crystal  space group  functional  remark  result
BaCaMgP2  P3m1  ML-DFT-r2SCAN  without LO-TO splitting  top zone-centre optical mode 305 cm^-1
I4/mmm Sr3Ti2O7(001) on Cmc21 Sr2Nb2O7(010), fit 2  -  ML-r²SCAN+rVV10 with HSE06 band edges  -  valence band offset of Sr3Ti2O7 with respect to Sr2Nb2O7 1.64 eV